Rough figures, taken from calculations and perturbed at random

Crystal, System, Theory, Result
monoclinic HfO2, C on O's site next to La on Hf's site, approximate HSE06, -1/-2 level relative to the VBM 3.72 eV
4H-SiC, "extra, interstitial nitrogen atom beside a sulfur atom occupying a carbon site", approximate HSE06, transition level above valence band (+1/-1) 2.63 eV
silicon, first-neighbour pair formed by the S_Si substitutional defect and a single O interstitial, approximate HSE06, energy of the +1/0 transition above the valence band top 1.11 eV